Machine-learning estimates, not calculations

Be(0001) on SnO(001) (litharge structure) | estimated r²SCAN+rVV10 (remark: this method failed a lab check: a work of adhesion's change between two substrates) | work of separation (WoS) 0.53 J m⁻²
Im-3m W(111) on P4/nmm SmSF(001) | estimated r²SCAN+rVV10 (remark: this method failed a lab check: work of separation) | work of interfacial separation 2.15 J m⁻²
tetragonal Cu2ZnSiTe4(110) with a cubic Cs2SnCl6(110) overlayer | estimated r²SCAN+rVV10 | work of interfacial separation 0.2 J m⁻²
cubic CeO2(111) with a hexagonal WS2(0001) overlayer | estimated r²SCAN+rVV10 | work of interfacial separation 0.35 J m⁻²
tetragonal Mo5Ge3(110) with a D022 NbGa3(101) overlayer | estimated r²SCAN+rVV10 | work of interfacial separation 3.58 J m⁻²
bcc Nb(110) with a NiAs-type RhTe(10-10) overlayer | estimated r²SCAN+rVV10 | work of interfacial separation 3.02 J m⁻²
tetragonal Zr2Ni(101) with a tetragonal TiAl3(112) overlayer | estimated r²SCAN+rVV10 | work of interfacial separation 3.17 J m⁻²
Fm-3m KCl(100) on P-6m2 GaSe(0001) | estimated r²SCAN+rVV10 | work of interfacial separation 0.2 J m⁻²
rhombohedral NiS(11-20) with a C15 ZrW2(110) overlayer | estimated r²SCAN+rVV10 | work of interfacial separation 4.21 J m⁻²
TiO2(110) [P42/mnm] with a cubic ZrO2(110) overlayer | estimated r²SCAN+rVV10 | work of interfacial separation 1.35 J m⁻²
Fd-3m HfMo2(111) on Fm-3m Li2Te(110) | estimated r²SCAN+rVV10 (remark: this method failed a lab check: work of separation) | work of interfacial separation 1.54 J m⁻²
hexagonal Zr5Ge3(10-10) with a hexagonal PtSb(10-10) overlayer | estimated r²SCAN+rVV10 | work of interfacial separation 2.91 J m⁻²
monoclinic Pt5Se4(001) with an orthorhombic Y3Ge4(001) overlayer | estimated r²SCAN+rVV10 | work of interfacial separation 1.85 J m⁻²
trigonal La2O3(0001) with a cubic Rb2O(100) overlayer | estimated r²SCAN+rVV10 | work of interfacial separation 0.27 J m⁻²
hexagonal PbI2(0001) [4H polytype] with a L12 ThRh3(100) overlayer | estimated r²SCAN+rVV10 (remark: this method failed a lab check: work of separation) | work of interfacial separation 1.52 J m⁻²
I41/amd BaCu2O2(001) on P42/nmc Zn3P2(001) | estimated r²SCAN+rVV10 | work of interfacial separation 1.28 J m⁻²
L12 NbRh3(110) with an orthorhombic Cu3Sn(100) overlayer | estimated r²SCAN+rVV10 | work of interfacial separation 3.44 J m⁻²
half-Heusler LiZnN(110) with a ferroelectric orthorhombic ZrO2(100) overlayer | estimated r²SCAN+rVV10 | work of interfacial separation 1.33 J m⁻²
hcp Os(10-11) with an orthorhombic Y3Ge5(010) overlayer | estimated r²SCAN+rVV10 | work of interfacial separation 3.78 J m⁻²
rhombohedral BaSiF6(11-20) with a trigonal SrZn2P2(0001) overlayer | estimated r²SCAN+rVV10 | work of interfacial separation 0.32 J m⁻²
cubic NbRuSb(110) with an orthorhombic Pt2Ge3(100) overlayer | estimated r²SCAN+rVV10 (remark: this method failed a lab check: work of separation) | work of interfacial separation 2.9 J m⁻²
tetragonal Ta2Se(001) with an antiperovskite Ti3InN(110) overlayer | estimated r²SCAN+rVV10 | work of interfacial separation 2.03 J m⁻²
tetragonal CrO2(100) with a cubic FeCo(110) overlayer | estimated r²SCAN+rVV10 | work of interfacial separation 1.9 J m⁻²
cubic Fe(110) with an orthorhombic CuTe(001) overlayer | estimated r²SCAN+rVV10 | work of interfacial separation 1.5 J m⁻²
SiO2(101) [P41212] with a tetragonal NbPd3(112) overlayer | estimated r²SCAN+rVV10 (remark: this method failed a lab check: work of separation) | work of interfacial separation 2.69 J m⁻²
tetragonal MnF2(110) with a tetragonal GeO2(101) overlayer | estimated r²SCAN+rVV10 | work of interfacial separation 1.06 J m⁻²
P6322 Ni3N(0001) on P-3m1 CaZn2P2(0001) | estimated r²SCAN+rVV10 (remark: this method failed a lab check: work of separation) | work of interfacial separation 2.39 J m⁻²
Rh(001)/Ta-terminated tungsten carbide-type TaN(10−12) | estimated r²SCAN+rVV10 (remark: this method has passed no lab check, and failed one on pairs that react) | work of separation (WoS) 5.67 J m⁻²
tetragonal TiH2(101) with a bcc Li(110) overlayer | estimated r²SCAN+rVV10 | work of interfacial separation 1.45 J m⁻²
Os(0001)/V-terminated V2AlC(0001) | estimated r²SCAN+rVV10 (remark: this method has passed no lab check, and failed one on pairs that react) | work of separation (WoS) 6.23 J m⁻²
Fm-3m ZrN(100) on Cmcm InI(010) | estimated r²SCAN+rVV10 (remark: this method failed a lab check: work of separation) | work of interfacial separation 0.76 J m⁻²
B2 VTc(100) with a hexagonal Co(0001) overlayer | estimated r²SCAN+rVV10 | work of interfacial separation 4.97 J m⁻²